# Surrogate-model predictions for real and hypothetical materials (not simulated directly)

ML-DFT-r2SCAN run on Ti16Na7O32 (Pm), Na/Ti site exchange, charge: 0 finished: defect formation energy E_form of a closely spaced antisite pair = 1.70 eV
ML-DFT-r2SCAN run on Ga3InZnP7N9O11 (P-1), Zn/In site exchange, charge: 0 finished: defect formation energy E_form of a closely spaced antisite pair = 0.68 eV